Properties predicted by machine learning for real and hypothetical materials (not simulated directly).

## Nb2MoTc2 (space group P4mm)
ML-r²SCAN results
bulk modulus B_0: 255 GPa